Machine-learning estimates, not calculations

Crystal, Theory, Remark, Result
Tc(0001)/Ir(100) junction, ML-predicted r2SCAN+rVV10, -, work of interfacial separation 5.87 J/m^2
I4/mmm OsAl2(110) on P42/mnm GeO2(100), ML-predicted r2SCAN+rVV10, -, work of interfacial separation 1.74 J/m^2
Cd(0001)/CaTiO3(100) junction, ML-predicted r2SCAN+rVV10, this method failed a lab check: work of separation, work of interfacial separation 0.56 J/m^2
TaN(11-20) (P-6m2)/CoSi2(111) junction, ML-predicted r2SCAN+rVV10, -, work of interfacial separation 3.13 J/m^2
Pmmn Ag3Sn(001) on Fm-3m YH2(111), ML-predicted r2SCAN+rVV10, -, work of interfacial separation 1.42 J/m^2
NiAs(10-10)/PtSe2(0001) junction, ML-predicted r2SCAN+rVV10, -, work of interfacial separation 0.39 J/m^2
cubic ZnS(100)/SrMg2As2(0001) junction, ML-predicted r2SCAN+rVV10, -, work of interfacial separation 1.05 J/m^2
V(110)/AuSn4(001) junction, ML-predicted r2SCAN+rVV10, -, work of interfacial separation 2.84 J/m^2
Im-3m Cr(100) on Pm-3m KNiF3(100), ML-predicted r2SCAN+rVV10, this method failed a lab check: work of separation, work of interfacial separation 0.97 J/m^2
Sb2Se3(100)/cubic PbTiO3(100) junction, ML-predicted r2SCAN+rVV10, -, work of interfacial separation 0.42 J/m^2
ZnIn2Se4(001)/AlGaAs2(001) [zincblende (100)] junction, ML-predicted r2SCAN+rVV10, -, work of interfacial separation 1.67 J/m^2
film of Cu(111) on orthorhombic perovskite-type CaSnO3(001), ML-predicted r2SCAN+rVV10, this method failed a lab check: a work of adhesion's change between two substrates, work of separation (WoS) 1.45 J/m^2
Co2B(101)/LaZn5(10-10) junction, ML-predicted r2SCAN+rVV10, -, work of interfacial separation 3.44 J/m^2
CaHI(001)/ThO2(111) junction, ML-predicted r2SCAN+rVV10, -, work of interfacial separation 0.29 J/m^2
P3121 BeF2(10-10) on I41/a BaAu2O4(110), ML-predicted r2SCAN+rVV10, -, work of interfacial separation 1.11 J/m^2
Cu3PSe4(010)/Li3P(10-10) junction, ML-predicted r2SCAN+rVV10, -, work of interfacial separation 0.56 J/m^2
CaCrO4(100)/V2O5(001) junction, ML-predicted r2SCAN+rVV10, -, work of interfacial separation 0.43 J/m^2
LaMg3(111)/CaSnF6(01-12) junction, ML-predicted r2SCAN+rVV10, this method failed a lab check: work of separation, work of interfacial separation 3.3 J/m^2
LaSn3(100)/ScAl3(100) junction, ML-predicted r2SCAN+rVV10, -, work of interfacial separation 1.83 J/m^2
YGe3(010)/LaRu2(111) junction, ML-predicted r2SCAN+rVV10, -, work of interfacial separation 2.83 J/m^2
P21/m TaSe3(10-1) on P63/mmc Tm(0001), ML-predicted r2SCAN+rVV10, -, work of interfacial separation 3 J/m^2
Pnma BaCu2S2(001) on Imm2 SrSi6N8(010), ML-predicted r2SCAN+rVV10, -, work of interfacial separation 1.4 J/m^2
Y5Ge3(10-10)/FeSn(20-21) junction, ML-predicted r2SCAN+rVV10, -, work of interfacial separation 2.38 J/m^2
Y(0001) on Sc2O3(110) (bixbyite structure), ML-predicted r2SCAN+rVV10, this method failed a lab check: a work of adhesion's change between two substrates, work of separation (WoS) 1.68 J/m^2